Values estimated by a neural network for known or invented materials:

We ran ML-r2SCAN meta-GGA on the Ba-Co-Fe compound BaCo2Fe9 in P6/mmm and found that its vibrational free energy (298 K) is -12 meV/atom. We ran ML-r2SCAN meta-GGA on TiMnNiGe in F-43m and found that its vibrational free energy (298 K) is -6 meV/atom.